Machine-learning estimates (not simulated directly).

ML-r²SCAN run on Pt4Pd4Sn5Ni15 (P-3m1, no. 164) finished: formation energy = -0.16 eV/atom
ML-r2SCAN+rVV10 run on MgPo3Pb4Se4S7 (P21/m, no. 11) finished: formation energy = -0.52 eV/atom
ML-HSE06 run on ZrCdTeO6 (Pna21) finished: formation energy = -1.90 eV/atom
ML-r²SCAN run on Li3GdB2O6 (P21/c, no. 14) finished: formation energy = -2.81 eV/atom
ML-r²SCAN run on GaZr2AsPo2 (P-4m2, no. 115) finished: formation energy = -0.73 eV/atom
ML-r²SCAN run on NiRuTiGe (F-43m, no. 216) finished: formation energy = -0.53 eV/atom
ML-r2SCAN+rVV10 run on Te9As8P4Se6S3 (P63mc) finished: formation energy = -0.02 eV/atom
ML-r²SCAN run on Ag2PtIrLa6 (R3, no. 146) finished: formation energy = -0.53 eV/atom
ML-r²SCAN run on Na2PbO3 (sodium plumbate) (C2/c, no. 15) finished: formation energy = -1.46 eV/atom
ML-r²SCAN run on SnIr2Th (Pmma, no. 51) finished: formation energy = -0.75 eV/atom
ML-r2SCAN+rVV10 run on Li8H7N3OS (P21/c) finished: formation energy = -0.92 eV/atom
ML-r2SCAN+rVV10 run on Rb6O2Te (I41md, no. 109) finished: formation energy = -1.16 eV/atom
ML-r²SCAN run on Rh9Al4Mg3Hf2 (I4mm, no. 107) finished: formation energy = -0.96 eV/atom
ML-r²SCAN run on Fe15ZnTi4Si10 (I4/mmm, no. 139) finished: formation energy = -0.42 eV/atom
ML-r²SCAN run on Ga4Li2NaKCs8F24 (R3, no. 146) finished: formation energy = -3.09 eV/atom
ML-r²SCAN run on InCuRhCa2 (Imm2, no. 44) finished: formation energy = -0.43 eV/atom